monoclinic silver zinc diphosphate (space group C2/c)
functional: ML-DFT-r2SCAN
estimated band gap Eg: 2.37 eV

monoclinic Mg11 Sc1 Zn1 (space group C2/m)
functional: ML-DFT-r2SCAN
estimated band gap Eg: 0.00 eV